Machine-learning estimates, not calculations

[ML-estimated r2SCAN+rVV10] film of NbC(100) on TaO₂(110): work of separation = 0.88 J/m²
[ML-estimated r2SCAN+rVV10] film of PdCu₃(100) on PtS₂(0001) (remark: this method failed a lab check: work of separation): work of separation = 1.58 J/m²
[ML-estimated r2SCAN+rVV10] film of SrMg₂N₂(0001) on SiSe₂(010): work of separation = 0.28 J/m²
[ML-estimated r2SCAN+rVV10] film of Pt₃Si(101̄) on Zr₃Si(110): work of separation = 5.09 J/m²
[ML-estimated r2SCAN+rVV10] film of HfN(100) on SnO₂(100) (remark: this method failed a lab check: work of separation): work of separation = 3.51 J/m²
[ML-estimated r2SCAN+rVV10] film of YPd₃(100) on Li₂S(111) (remark: this method failed a lab check: work of separation): work of separation = 0.97 J/m²
[ML-estimated r2SCAN+rVV10] film of ZrIr₃(100) on HfPdSn(100) (remark: this method failed a lab check: work of separation): work of separation = 4.17 J/m²
[ML-estimated r2SCAN+rVV10] P-3m1 PdTe2(0001) on P63/mmc Na3Sb(0001) (remark: this method failed a lab check: work of separation): work of separation = 0.57 J/m²
[ML-estimated r2SCAN+rVV10] film of cubic CdS(110) on LaSF(001): work of separation = 0.71 J/m²
[ML-estimated r2SCAN+rVV10] film of NiAs(101̄1) on hexagonal NbN(101̄0): work of separation = 1.8 J/m²
[ML-estimated r2SCAN+rVV10] P4/mmm CoPt(101) on P42/mnm TiO2(110) (remark: this method failed a lab check: work of separation): work of separation = 0.81 J/m²
[ML-estimated r2SCAN+rVV10] film of CaGa₂As₂(101̄4) on TlF(100): work of separation = 0.35 J/m²